{"formula": "Cs₂TlMoCl₆", "sg": "Fm3̄m", "xc": "ML-r²SCAN+U", "hole mass [m0]": 2.15}
{"formula": "KIn(HPO₃)₂", "sg": "P6₃mc", "xc": "ML-r²SCAN+U", "hole mass [m0]": 3.21}
{"formula": "CoZrGe2O7", "sg": "C2", "xc": "ML-r2SCAN meta-GGA", "hole mass [m0]": 15.0}
{"formula": "Ba₅As₈", "sg": "C2/m", "xc": "ML-r²SCAN+rVV10", "hole mass [m0]": 0.83}